Machine-learning estimates, not calculations

formula, space group, system, functional, defect-pair binding energy for B_Hf(+1) + La_Hf(0) → B_Hf–La_Hf(+1) [eV]
monoclinic HfO2, P21/c, one La atom in place of a host Hf atom directly beside the B-on-Hf substitution, ML-predicted HSE06, 1.91